Estimates, from a fitted model

# ML-estimated enthalpy of formation from the elements [eV/atom]; ML-estimated shear modulus [gigapascals]; ML-estimated temperature of fusion [kelvin]
ReH4NTe0.2O3.8 is -0.97 10.9 589
Sn8Mo6Se5S15 is -0.62 23.0 1120
K2Pt3Cl2O14 is -0.57 18.3 779
Sr(AsF6)2 (strontium hexafluoroarsenate) [P-1] is -2.68 10.8 455
Hf4VPt7 is -1.00 81 2132
Li0.7In1.3 is -0.24 15.0 667
TiOs2 [Fd-3m] is -0.27 117 2573
ZnH2 (zinc dihydride) is 0.04 15.6 417
Pr2Ge2O7 is -2.89 53 1709
NbMo8 is -0.06 124 2682
CuH3ClO5 is -0.57 13.0 501
MgIn3 is -0.11 10.7 601
Ga4As3 is -0.34 39.8 1022
BaMg(SiO3)2 [R-3c] is -3.31 44.6 1672
Ag8SiSe6 is -0.23 12.5 1076
SWO5 is -1.70 19.7 752